Neural-network predictions for materials that may not exist (not simulated directly):

crystal; theory; remark; predicted Tauc optical gap [eV]
melt-quenched amorphous Al0.65Ta0.18Sc0.17O1.68; ML-r²SCAN with HSE06's shift; "a learned potential made the glass; this method failed a lab check"; 5.20
melt-quenched amorphous Te0.53Ge0.33Se0.08P0.06; ML-r²SCAN with HSE06's shift; "a learned potential made the glass; this method failed a lab check"; 0.52
melt-quenched amorphous Te0.67Sb0.16As0.1Ge0.07; ML-r²SCAN with HSE06's shift; "a learned potential made the glass; this method failed a lab check"; 0.55
amorphous B53Al47 oxynitride with 17% N; ML-r²SCAN with HSE06's shift; "a learned potential made the glass; this method failed a lab check"; 5.72